Surrogate-model predictions

cubic AlAs (F-43m), diffusion of interstitial Ar, zinc-blende, q = 0; ML-estimated HSE06; migration barrier: 1.19 eV
hexagonal La₂O₃, B(La)–W(La) complex; ML-predicted HSE06 (remark: shallow levels aren't counted); trap level Et − Ev (1+/0): 4.3 eV
BN (F-43m), K on B's site next to interstitial H; ML-HSE06; binding energy Eb (positive = bound) for n-type limit, EF = Ec: 0.19 eV
cubic Si (Fd-3m), Si-vacancy-assisted migration of Si-site Sn, diamond-cubic, q = +2; estimated r2SCAN; migration barrier: 1.72 eV
wurtzite BeO, Si(Be)–V(O) complex; ML-predicted HSE06 (remark: shallow levels aren't counted); trap level Et − Ev (2-/3-): 9.14 eV
ferroelectric orthorhombic HfO₂, Ta(Hf)–Nᵢ complex; ML-predicted HSE06; binding energy Eb (positive = bound) for EF = Ev + Eg/2: 0.52 eV
2H-WSe₂, In(W)–Cuᵢ complex; ML-estimated HSE06 (remark: shallow levels aren't counted); trap depth Ec − Et (0/1-): 1.24 eV
trigonal SiO₂ (P3₂21), diffusion of interstitial Ga, α-quartz, q = +1; estimated HSE06; migration barrier: 0.25 eV
bixbyite Y₂O₃, Be(Y)–Si(Y) complex; ML-HSE06 (remark: shallow levels aren't counted); trap depth Ec − Et (0/2-): 0.82 eV
zinc-blende ZnTe, Te(Zn)–Cuᵢ complex; ML-HSE06; binding energy Eb (positive = bound) for p-type limit, EF = Ev: -0.12 eV
2H-MoS₂, Ba(Mo)–Cᵢ complex; estimated HSE06; binding energy Eb (positive = bound) for (Ba(Mo)-Cᵢ)¹⁺ from Ba(Mo)¹⁻ + Cᵢ²⁺: 1.8 eV
Ge (Fd-3m), vanadium migration by the interstitial mechanism, diamond-cubic, charge 0; ML-r2SCAN; migration barrier: 0.9 eV
zincite (ZnO), Be(Zn)–N(O) complex; ML-predicted HSE06 (remark: shallow levels aren't counted); trap level Et − Ev (0/1-): 1.65 eV
ZrSiO4 (I41/amd), P on Si's site next to Ti on Zr's site; ML-estimated HSE06 (remark: shallow levels aren't counted); trap level Et − Ev (1-/2-): 5.81 eV
monoclinic Al₂O₃ (C2/m), diffusion of interstitial Sn, θ-phase, q = +2; ML-estimated r2SCAN; migration barrier: 1.21 eV
rutile GeO₂, Be(Ge)–Ca(Ge) complex; surrogate HSE06; binding energy Eb (positive = bound) for neutral pair from neutral constituents: 1.98 eV